* Zn2ScAlSe5 (R3m), (11-20) surface: ML-r²SCAN+rVV10 γ_surf 0.59 J/m^2